ML estimates

barium palladium fluoride (BaPdF₄) in Fddd, No. 70 / ML-DFT-r2SCAN / conduction-band effective mass 6.3 m₀